# Neural-network predictions for possibly hypothetical materials (not first-principles results)

We ran ML-QSGW on AgBe₂BSe₄ (I4̄, No. 82) and found that its estimated band-gap energy is 4.00 eV.
When CdAlBr₂F (Pm, No. 6) is calculated with ML-HSE06 hybrid DFT, the estimated band-gap energy is 1.65 eV.